Calculated results with some random noise added

approximate HSE06 predicts that the Hf_In-V_Zn complex in crystalline InGaZnO4, with Ga and Zn ordered in rows (remark: the host may rearrange around Hf_In–v_Zn(+1); the host may rearrange around v_Zn(0)) has a binding energy (attraction positive) for Hf_In(+1) + v_Zn(0) → Hf_In–v_Zn(+1) of 0.07 eV.
approximate HSE06 predicts that a complex of S at a site normally held by N and substitutional F on the N site at nearest-neighbour separation in wurtzite GaN (space group P63mc) has a binding energy (Fermi level at the valence band's top) of -0.28 eV.